Estimates for ideal, clean interfaces

Within estimated r²SCAN+rVV10, the ZrNi3(10-10)/PdHg(110) interface is found to have a work of separation (WoS) of 2.8 J/m².

the Pd4Se(001)/gallium phosphide (110) interface was studied in estimated r²SCAN+rVV10 (remark: this method failed a lab check: work of separation), where its work of separation (WoS) equals 2.6 J/m².